Output of a DFT surrogate for materials that may not exist (not first-principles results):

Al2Ca2Sr2TeO10 [P1, No. 1] was studied in ML-r²SCAN, where its mean electron effective mass equals 0.5 electron masses.

Ga9In3Al4Sb16 [I-42m, No. 121] was studied in ML-r2SCAN+rVV10, where its mean electron effective mass equals 0.07 electron masses.

BeHgO2 [Pna2_1, No. 33] was studied in ML-r2SCAN+rVV10, where its mean electron effective mass equals 0.3 electron masses.

AlNaS2 [I4/mcm, No. 140] was studied in ML-r2SCAN+rVV10, where its mean electron effective mass equals 0.4 electron masses.

Cs2OsCl5I [I4mm] was studied in ML-r2SCAN+rVV10, where its mean electron effective mass equals 12 electron masses.

C2H6SeSCl2 [Cm, No. 8] was studied in ML-r2SCAN+rVV10, where its mean electron effective mass equals 1.4 electron masses.

Within ML-r2SCAN+rVV10, MoOS [C2, No. 5] is found to have a mean electron effective mass of 1.2 electron masses.

MnZn4O5 [P3m1, No. 156] was studied in ML-r2SCAN+U, where its mean electron effective mass equals 0.22 electron masses.

ScCeBr6 [C2/m] was studied in ML-r2SCAN+U+rVV10, where its mean electron effective mass equals 5 electron masses.

Within ML-r²SCAN, Pt2Sc2O7 [Fd-3m, No. 227] is found to have a mean electron effective mass of 1.3 electron masses.

Within ML-r2SCAN+rVV10, Bi2Rb2CsCl9 [P-3m1, No. 164] is found to have a mean electron effective mass of 0.6 electron masses.

Within ML-r²SCAN, TiPtS3 [Pnma, No. 62] is found to have a mean electron effective mass of 1.0 electron masses.